Neural-network predictions for materials that may not exist:

ML-DFT (r2SCAN) predicts that tetragonal Pt3IrZn2O4 [P-4m2, no. 115] has an elastic constant (C33) of 310 GPa.
ML-r²SCAN+U predicts that trigonal PdCuZnF6 [P-31c, no. 163] has an elastic constant (C33) of 104 GPa.
ML-r²SCAN+rVV10 predicts that hexagonal MoWSe2S2 [P-6m2, no. 187] has an elastic constant (C33) of 44 GPa.
ML-DFT (r2SCAN) gives tetragonal PtAgNi16V4 [P4/mmm, no. 123] an elastic constant (C33) of 299 GPa.